Surrogate-model predictions

compound  theory  remark  work of separation W_sep [J m⁻²]
NaRhO2(10-14) deposited on InAs(110)  ML-estimated r²SCAN+rVV10  -  1.18
BaMoO3(100) deposited on MoN(10-10)  ML-estimated r²SCAN+rVV10  -  3.42
NaCl(100) deposited on ScPdSb(100)  ML-estimated r²SCAN+rVV10  -  0.41
Tc(10-10) deposited on CaCO3(10-14)  ML-estimated r²SCAN+rVV10  this method failed a lab check: work of separation  0.92
Pm-3m CuAu3(111) on Fd-3m Si(110)  ML-estimated r²SCAN+rVV10  this method failed a lab check: work of separation  2.38
ThGe(100) deposited on ErSb(100)  ML-estimated r²SCAN+rVV10  -  1.67
Mg2Si(110) deposited on CaBr2(010)  ML-estimated r²SCAN+rVV10  -  0.85
ErMg(111) deposited on CaAg(010)  ML-estimated r²SCAN+rVV10  -  1.53
PtSb(10-10) deposited on Ni(100)  ML-estimated r²SCAN+rVV10  -  2.47
PtS(101) deposited on BiI3(01-12)  ML-estimated r²SCAN+rVV10  -  0.63
Na(110) deposited on KInTe2(110)  ML-estimated r²SCAN+rVV10  this method failed a lab check: work of separation  0.86
Ta2N(11-2-1) deposited on V3B2(100)  ML-estimated r²SCAN+rVV10  -  5.43
PdGe(101) deposited on TmAu(100)  ML-estimated r²SCAN+rVV10  -  3.18
VH2(111) deposited on Hf2Si(101)  ML-estimated r²SCAN+rVV10  -  2.79
Fm-3m NaF(100) on Fm-3m Cs2SnCl6(100)  ML-estimated r²SCAN+rVV10  -  0.17
Sr2SnS4(100) deposited on HfSe3(10-1)  ML-estimated r²SCAN+rVV10  -  0.45
RuB2(001) deposited on Mn2Au(001)  ML-estimated r²SCAN+rVV10  -  3.93
Pb(001) on N-ended MoN(11−20) (δ-MoN structure)  ML-estimated r²SCAN+rVV10  this method has passed no lab check, and failed one on pairs that react  0.67
Ga(100) deposited on YbIn(111)  ML-estimated r²SCAN+rVV10  -  1.79
I4/mcm Cr5B3(001) on Pm-3m YbIn(100)  ML-estimated r²SCAN+rVV10  -  3.62
P63/mmc Ti2AlC(0001) on I-42m Cu2ZnGeS4(103)  ML-estimated r²SCAN+rVV10  this method failed a lab check: work of separation  3.63
LiPb(11-20) deposited on TiSi2(010) (Cmcm)  ML-estimated r²SCAN+rVV10  -  1.65
Al(111)/rutile-type TiO2(100) interface  ML-estimated r²SCAN+rVV10  this method failed a lab check: a work of adhesion's change between two substrates  1.23
Fd-3m SrPd2(111) on P-3m1 Sb2Te(0001)  ML-estimated r²SCAN+rVV10  -  1.32